Values estimated by a neural network for materials that may not exist:

compound	symmetry	theory	effective mass of electrons [m0]
Ag2HgO2	P43212	ML-r2SCAN	0.79
BaBi2Fr2O11W2	R3m	ML-r²SCAN+rVV10	1.44
Br3ErO9	P21/c	ML-r²SCAN+rVV10	3.1
Pb15TiSe17	Pmm2	ML-r²SCAN+rVV10	0.51
Li2MgS4Ti	I-42m	ML-r2SCAN	1.67
AgCo2O19Sr6U3	C2/c	ML-r2SCAN	12.7
Cl5Rb2SW	I4mm	ML-r²SCAN+U+rVV10	2.50
Ba5Bi2O2	P4/mmm	ML-r2SCAN	0.258
As2P4Sr	Cc	ML-r²SCAN+rVV10	0.59
AgC4Mg3O12	C2	ML-r2SCAN	8.5
C14H18InIN4O2	C2/c	ML-r²SCAN+rVV10	7.0
K2CdFe(CN)6	Fm-3m	ML-r2SCAN	3.4
F2Se3SnZn2	Pnma	ML-r²SCAN+rVV10	0.30
Tl2AgTh2S6	C2/m	ML-r²SCAN+rVV10	2.44
CrMnO5P	Pnma	ML-r²SCAN+U	3.7
O6PaRb2Y2	C2/m	ML-r²SCAN+rVV10	0.98
Rb2SBr4	I4/mmm	ML-r²SCAN+rVV10	0.68
In18Mg3O41V2W3	Pnma	ML-r²SCAN+U	0.31
H3KRb2	Immm	ML-r²SCAN+rVV10	0.55
Cs15In14LaTe30Th7	C2/m	ML-r²SCAN+rVV10	1.55
BaMoO6Zr	C2	ML-r2SCAN	6.0
NbO4Sb	P-1	ML-r2SCAN	2.29
BaSrCoWO6	R3m	ML-r²SCAN+U+rVV10	2.11
BrITi	Pmn21	ML-r²SCAN+U+rVV10	5.7
MgCo4S5	P3m1	ML-r²SCAN, without spin-orbit coupling, over all directions	2.73
O13Rb2Ti6	C2/m	ML-r2SCAN	5.1
NaO6ScSi2 pyroxene	-	ML-r2SCAN	5.0
C13H7F6N5	C2/c	ML-r²SCAN+rVV10	6.0
BeFNO3	Cc	ML-r²SCAN+rVV10	7.4
Ag3AuF8	P-1	ML-r2SCAN	4.4
C4H6B12Cs2I12Se2	C2/m	ML-r²SCAN+rVV10	1.01
C5H14Cl2F2O3Ge	P-1	ML-r²SCAN+rVV10	2.18